{"formula": "rhombohedral LaOF", "sg": "R-3m", "case": "Tb_{La} defect", "xc": "ML-r²SCAN with HSE06 band edges", "remark": "further charges may be stable; 4f levels left out", "(0/-) CTL above the VBM [eV]": 5.45}
{"formula": "hexagonal YInO3", "sg": "P6_3cm", "case": "Mg_{In} defect", "xc": "ML-r²SCAN with HSE06 band edges", "remark": "further charges may be stable", "(0/-) CTL above the VBM [eV]": 1.09}
{"formula": "ScTaBiRuO7", "sg": "P2/c", "case": "Ta vacancy", "xc": "ML-r²SCAN with HSE06 band edges", "remark": "further charges may be stable", "(0/-) CTL above the VBM [eV]": 0.62}
{"formula": "SiO2", "sg": "P3121", "case": "interstitial O", "xc": "ML-DD-RSH-CAM", "remark": "further charges may be stable", "(0/-) CTL above the VBM [eV]": 6.31}
{"formula": "Cd2TeSe", "sg": "I-42d", "case": "As on Te's site", "xc": "ML-r²SCAN+rVV10 with HSE06 band edges", "remark": "further charges may be stable", "(0/-) CTL above the VBM [eV]": 0.33}
{"formula": "Zn3WN4", "sg": "Pmn21", "case": "Si on N's site", "xc": "ML-r²SCAN with HSE06 band edges", "remark": "further charges may be stable", "(0/-) CTL above the VBM [eV]": 2.03}
{"formula": "orthorhombic ScAsS3", "sg": "Pnma", "case": "Mg_{Sc} defect", "xc": "ML-r²SCAN+rVV10 with HSE06 band edges", "remark": "further charges may be stable", "(0/-) CTL above the VBM [eV]": 0.33}
{"formula": "monoclinic Sr4AlNbO8", "sg": "P2_1/c", "case": "Ni_{Nb} defect", "xc": "ML-r²SCAN with HSE06 band edges", "remark": "further charges may be stable", "(0/-) CTL above the VBM [eV]": 1.20}
{"formula": "cubic Sr6HfO8", "sg": "Fm-3m", "case": "Hf_{i} defect", "xc": "ML-r²SCAN with HSE06 band edges", "remark": "further charges may be stable", "(0/-) CTL above the VBM [eV]": 5.06}
{"formula": "SnS2", "sg": "R-3m", "case": "F on S's site", "xc": "ML-DD-RSH-CAM", "remark": "further charges may be stable", "(0/-) CTL above the VBM [eV]": 2.45}
{"formula": "MgTi2O2(PO4)2", "sg": "P21/c", "case": "Li on Mg's site", "xc": "ML-HSE06 hybrid DFT", "remark": "further charges may be stable", "(0/-) CTL above the VBM [eV]": 1.01}
{"formula": "cubic Au3NbTe4", "sg": "P-43m", "case": "W_{Nb} defect", "xc": "ML-DD-RSH-CAM", "remark": "further charges may be stable", "(0/-) CTL above the VBM [eV]": 1.40}